| crystal | functional | Gibbs energy of GB segregation [eV] |
|---|---|---|
| solid solution of fluorine in tantalum at a temperature of 550 K | ML-r2SCAN meta-GGA | -1.4 |
| solid solution of technetium in copper at a temperature of 750 K | ML-r2SCAN meta-GGA | -0.3 |
| solid solution of tantalum in aluminum at a temperature of 700 K | ML-r2SCAN meta-GGA | -0.3 |
| solid solution of tin in copper at a temperature of 700 K | ML-r2SCAN meta-GGA | -0.6 |
| solid solution of strontium in molybdenum at a temperature of 650 K | ML-r2SCAN meta-GGA | -2.2 |
| K in hcp Co at 700 K | ML-r2SCAN meta-GGA | -1.7 |
| solid solution of vanadium in molybdenum at a temperature of 650 K | ML-r2SCAN meta-GGA | 0.0 |
| solid solution of yttrium in tantalum at a temperature of 850 K | ML-r2SCAN meta-GGA | -0.9 |
| Cl in Au at 750 K | ML-r2SCAN meta-GGA | -0.5 |
| solid solution of rhenium in aluminum at a temperature of 750 K | ML-r2SCAN meta-GGA | -0.3 |
| solid solution of tungsten in tantalum at a temperature of 400 K | ML-r2SCAN meta-GGA | -0.2 |
| solid solution of phosphorus in aluminum at a temperature of 650 K | ML-r2SCAN meta-GGA | -0.6 |
| solid solution of iodine in gold at a temperature of 800 K | ML-r2SCAN meta-GGA | -0.7 |
| solid solution of aluminum in gold at a temperature of 450 K | ML-r2SCAN meta-GGA | -0.3 |
| Sb in Cu at 400 K | ML-r2SCAN meta-GGA | -0.8 |
| solid solution of rhenium in copper at a temperature of 450 K | ML-r2SCAN meta-GGA | -0.3 |